Crystal	Symmetry	System	Theory	Work function φ [eV]
cubic Co8As	Im-3m, No. 229	(100) surface	ML-r²SCAN	4.39
W2ReC3	P-62c	(10-10) surface	ML-PBEsol	5.05